Machine-learning estimates, not calculations

estimated r2SCAN+rVV10 run on C15 ScNi2 (111)/cubic HfC (100) finished: separation work = 3 J m-2
estimated r2SCAN+rVV10 run on tetragonal TaAs (103)/hexagonal Ti (0001) finished: separation work = 4 J m-2
estimated r2SCAN+rVV10 run on rhombohedral Bi (0001)/zinc-blende AlSb (111)B (remark: this method failed a lab check: work of separation) finished: separation work = 0.4 J m-2
estimated r2SCAN+rVV10 run on Y (0001) on top of rhombohedral perovskite-type LaAlO3 (11−20) (remark: this method failed a lab check: a work of adhesion's change between two substrates) finished: ideal work of separation (W_sep) = 2.3 J m-2
estimated r2SCAN+rVV10 run on Cmcm YSi(111) on I41/amd Sn(101) finished: separation work = 1.5 J m-2
estimated r2SCAN+rVV10 run on orthorhombic Pd3Te2 (010)/tetragonal Ca2ZnN2 (001) (remark: this method failed a lab check: work of separation) finished: separation work = 1.2 J m-2
estimated r2SCAN+rVV10 run on tetragonal Pt3Ge (101)/trigonal BaMg2Bi2 (0001) (remark: this method failed a lab check: work of separation) finished: separation work = 1.9 J m-2
estimated r2SCAN+rVV10 run on hexagonal NiSb (10-11)/cubic RuAl (100) finished: separation work = 3.9 J m-2
estimated r2SCAN+rVV10 run on cubic La (100)/hexagonal YGa2 (0001) finished: separation work = 2.9 J m-2
estimated r2SCAN+rVV10 run on rhombohedral Ba2BiSbO6 (01-12)/defect chalcopyrite ZnIn2Te4 (100) finished: separation work = 0.5 J m-2
estimated r2SCAN+rVV10 run on P6422 TaSi2(0001) on P-421m BaS3(100) (remark: this method failed a lab check: work of separation) finished: separation work = 1.8 J m-2
estimated r2SCAN+rVV10 run on Pd (001) on top of sinoite-type Si2N2O (010) (remark: this method failed its lab check) finished: ideal work of separation (W_sep) = 2.2 J m-2
estimated r2SCAN+rVV10 run on hexagonal Pt2Si3 (0001)/cubic Co2MnGa (100) finished: separation work = 3.9 J m-2
estimated r2SCAN+rVV10 run on L12 NbRh3 (100)/rhombohedral LiCoO2 (10-14) (remark: this method failed a lab check: work of separation) finished: separation work = 3.4 J m-2
estimated r2SCAN+rVV10 run on cubic YB6 (110)/hexagonal Cr2AlC (10-10) finished: separation work = 2.4 J m-2
estimated r2SCAN+rVV10 run on orthorhombic Nb2C (011)/L12 VIr3 (110) finished: separation work = 4 J m-2